Neural-network predictions for real and hypothetical materials

| Compound | Space group | Functional | Estimated band gap [eV] |
|---|---|---|---|
| Ta$_{5}$Be$_{17}$Ge$_{3}$Rh$_{3}$ | I4mm, no. 107 | ML-HSE06 | 0.0 |
| Sb$_{3}$O$_{4}$F | Cmcm, no. 63 | ML-DD-r2SCANH | 4.6 |
| NiV$_{11}$O$_{18}$ | P1, no. 1 | ML-HSE06 | 1.2 |
| Ni3Tl3S8 | R-3m | ML-HSE06 | 0.0 |
| K2BaPbAg2 | Cm | ML-HSE06 | 0.1 |
| Gd$_{2}$Cu(SO$_{4}$)$_{2}$(TeO$_{3}$)$_{2}$ | P-1, no. 2 | ML-HSE06 | 4.3 |
| Sn$_{4}$As$_{2}$Se | C2/m, no. 12 | ML-HSE06 | 0.0 |
| Cu2Si2As3Sb | C2 | ML-HSE06 | 0.1 |